{"compound": "MgF₂(101)/MnTiO₃(0001) stack", "method": "ML-r²SCAN+rVV10 with HSE06 band edges", "valence-band edge of MgF₂ above that of MnTiO₃ [eV]": -4.8}
{"compound": "AlN(11-20)/LuTaO₄(010) stack", "method": "ML-r²SCAN+rVV10 with HSE06 band edges", "valence-band edge of AlN above that of LuTaO₄ [eV]": 1.4}